Rough figures, taken from calculations and perturbed at random.

At the approximate DFT-HSE06 level, the association energy (neutral pair from neutral constituents, energy cost of separating the pair) for an Y substitutional on Hf next to the H interstitial in HfO4Si (I41/amd) is 6.24 eV.
Entry for an As substitutional on N next to the H interstitial in wurtzite GaN (P63mc): approximate DFT-r2SCAN metastable (0/-) level relative to the valence band maximum = 1.44 eV.
For a system consisting of a Ga substitutional on Si next to a Sc substitutional on Si in 4H-CSi (P63mc), the approximate DFT-HSE06 association energy (n-type limit, EF = Ec, energy cost of separating the pair) is about -0.18 eV.
Evaluating the interfacial work of separation for a stack of two MgIn2Se4 monolayers (remark: this method failed a lab check: work of separation) with approximate r²SCAN+rVV10 gives 0.3 J m⁻².
